Machine-learning estimates, not calculations

surrogate HSE06 run on α-Al2O3 in R-3c, Cu substituting for Al and Si at a site normally held by Al on neighbouring sites finished: reaction energy gain for Cu_Al(-2) + Si_Al(-1) → Cu_Al–Si_Al(-3) = -0.03 eV